Compound	Method	Remark	Result
InP–AlAs0.3125P0.1875Sb0.5 heterointerface, (001) orientation, at the in-plane lattice constant of GaSb	ML-HSE06 with spin–orbit coupling	this method failed a lab check	ΔE_v (InP relative to AlAs0.3125P0.1875Sb0.5) -0.28 eV
InAs0.8125P0.1875/Al0.625Ga0.375As0.4375Sb0.5625 on InP(001)	ML-HSE06 with spin–orbit coupling	this method failed a lab check	ΔE_v (InAs0.8125P0.1875 relative to Al0.625Ga0.375As0.4375Sb0.5625) -0.15 eV
Al0.875Ga0.125As0.0625Sb0.9375/GaAs0.125Sb0.875 on GaSb(001)	ML-HSE06 with spin–orbit coupling	this method failed a lab check	ΔE_v (Al0.875Ga0.125As0.0625Sb0.9375 relative to GaAs0.125Sb0.875) -0.41 eV
In0.875Ga0.125As0.625P0.375–InP0.875As0.125 heterointerface, (001) orientation, at the in-plane lattice constant of InP	ML-HSE06 with spin–orbit coupling	this method failed a lab check	ΔE_v (In0.875Ga0.125As0.625P0.375 relative to InAs0.125P0.875) 0.27 eV
GaSb0.9375As0.0625–AlSb heterointerface, (001) orientation, at the in-plane lattice constant of InAs	ML-HSE06 with spin–orbit coupling	this method failed a lab check	ΔE_v (GaAs0.0625Sb0.9375 relative to AlSb) 0.42 eV
In0.5Al0.125Ga0.375P–InP heterointerface, (110) orientation, at the in-plane lattice constant of GaAs	ML-HSE06 with spin–orbit coupling	this method failed a lab check	ΔE_v (In0.5Al0.125Ga0.375P relative to InP) -0.31 eV
GaSb0.4375As0.5625–AlSb0.25As0.75 heterointerface, (110) orientation, at the in-plane lattice constant of InP	ML-HSE06 with spin–orbit coupling	this method failed a lab check	ΔE_v (GaAs0.5625Sb0.4375 relative to AlAs0.75Sb0.25) 0.56 eV
InAs/In0.6875Al0.3125As on GaSb(110)	ML-HSE06 with spin–orbit coupling	this method failed a lab check	ΔE_v (InAs relative to In0.6875Al0.3125As) 0.07 eV
Ge0.65625Si0.34375–Sn0.125Si0.875 heterointerface, (110) orientation, at the in-plane lattice constant of Ge	ML-HSE06 with spin–orbit coupling	this method failed a lab check	ΔE_v (Si0.34375Ge0.65625 relative to Si0.875Sn0.125) 0.19 eV
Al0.125Ga0.875As/GaP on InP(001)	ML-HSE06 with spin–orbit coupling	this method failed a lab check	ΔE_v (Al0.125Ga0.875As relative to GaP) 0.14 eV
Al0.375Ga0.625N/Mg0.125Cd0.125Zn0.75O on GaN(10−10)	ML-HSE06 with spin–orbit coupling	this method failed a lab check	ΔE_v (Al0.375Ga0.625N relative to Mg0.125Cd0.125Zn0.75O) -0.23 eV
GaAs–Al0.25In0.75As heterointerface, (001) orientation, at the in-plane lattice constant of GaSb	ML-HSE06 with spin–orbit coupling	this method failed a lab check	ΔE_v (GaAs relative to In0.75Al0.25As) 0.38 eV